Estimates, from a fitted model

Columns: ML-estimated bulk modulus [GPa]; ML-estimated formation enthalpy per atom [eV/atom]; ML-estimated average volume per atom [Å³]
Cs1.5Na1.5P = 18.2 -0.42 33.3
BN₀.₆As₀.₄ = 198 -0.62 9.46
Fe₀.₈₅Mn₀.₁₅ = 139 0.01 12.09
Y₂Co₂Ir₂RuO₁₁ = 164 -1.93 11.45
Sb₁.₇B₀.₃Te₃ = 35.3 -0.11 30.7
ZnC = 123 0.25 11.47
Ga₀.₉₅Al₀.₀₅ = 61 -0.06 18.95
Sm₁.₅₂Bi₀.₄₈Ir₂O₇ = 190 -1.99 12.58
Al₄Tl₂O₉ = 181 -2.56 10.84
BaMg₃S₄ = 56 -1.88 22.4
Si4BaO9 = 124 -3.21 12.45
MgB₃C₄N₅ = 62 -0.48 13.12
tetragonal NdKO₂ [I4₁/amd] = 78 -2.93 17.59
Pt₀.₁₅Au₀.₈₅ = 187 0.01 16.58
CsZnF₃ = 43.3 -2.86 17.15
Co₄MoSm = 160 -0.11 14.16